Machine-learning estimates for possibly hypothetical materials (not simulated directly).

compound, space group, case, theory, result
rhombohedral La3HgAlTe7, R-3m, -, ML-r2SCAN shifted to the HSE06 gap + spin-orbit coupling, refractive index at 589 nm (E ⊥ c) 3.73
YAgAl, Imma, -, ML-DFT-r2SCAN, "ε″ (interband, 1 eV) 35.1"
MgSb4O6Cl10, P-1, -, ML-r2SCAN + spin-orbit coupling, hole-band spin splitting 0.00 meV
Ba7BeTl9Se7Cl11, R3m, -, ML-r2SCAN+rVV10, conduction-band effective mass parallel to the ab plane 0.97 m_e
monoclinic CuFe2HfC2O4Cl12, C2/c, -, ML-r2SCAN+rVV10, crystal binding energy relative to isolated atoms 4.23 eV per atom
orthorhombic FrCaBr3, Pnma, -, ML-r2SCAN+rVV10, cohesive energy including spin-orbit coupling 3.62 eV per atom
Ce2Cr2C3, C2/m, -, ML-DFT-r2SCAN, reflectance at the local minimum of the reflection spectrum 42.3 %
Ni5Rh3, P4/mmm, -, ML-DFT-r2SCAN, solar absorptance of an opaque sample 24.7 %
monoclinic CoP2O6(010) slab, C2/m, from the bulk band edges, ML-r2SCAN+U, CBM depth below vacuum 4.53 eV
orthorhombic CsTl3Cl4, Cmmm, -, ML-r2SCAN+rVV10 shifted to the HSE06 gap, direct absorption edge (α = 1 μm⁻¹) 3.70 eV
triclinic SrCuZr, P-1, -, ML-DFT-r2SCAN, absorption cross section per unit volume of a small sphere in water from 700 to 1350 nm 6.53 μm²/μm³
tetragonal LiRuSi4, I4/mcm, -, ML-DFT-r2SCAN, lowest plasmon excitation energy 19.2 eV